Surrogate-model predictions for possibly hypothetical materials (not simulated directly)

We ran ML-r²SCAN with HSE06 band edges on the PtSi/O-terminated diamond(111) metal-semiconductor junction (remark: this method failed a lab check) and found that its electron Schottky barrier is 3.03 eV.
When Fm-3m CsH(111) covered by Pnma PtSi(100) is calculated with ML-r²SCAN+rVV10 (remark: this method failed a lab check), the W_sep is 0.74 J/m^2.
We ran ML-r²SCAN on cubic Os4Y3Ge13 in Pm-3n and found that its estimated VBM–CBM gap is 0.00 eV.
When an orthorhombic PtSr2O3(101) slab in Immm (from the bulk band edges) is calculated with ML-HSE06, the ionization potential (IP) is 2.72 eV.